Output of a DFT surrogate (not first-principles results).

With ML-r2SCAN+rVV10, we obtain for F-43m GaP(110) on Pm-3m Ti3AlN(100) (remark: this method failed a lab check) a W_sep of 2.06 J m-2.